Machine-learning estimates, not calculations

Crystal, Space group, Case, Theory, Remark, Result
monoclinic ZrO2, P21/c, Ga on Zr's site next to interstitial Zr, ML-estimated HSE06, shallow levels aren't counted, E_CBM - E(1-/0) 0.66 eV
zircon-type hafnium orthosilicate, -, Mg(Si)-Ga(Hf) complex, estimated HSE06, shallow levels aren't counted, E_CBM - E(1+/2+) 7.14 eV
wurtzite gallium(III) nitride, P63mc, Cr(i)-Lu(Ga) complex, surrogate HSE06, shallow levels aren't counted, E_CBM - E(1+/2+) 1.52 eV
monoclinic hafnium dioxide, -, Na(i)-Zr(Hf) complex, estimated HSE06, shallow levels aren't counted, E_CBM - E(0/1+) 0.47 eV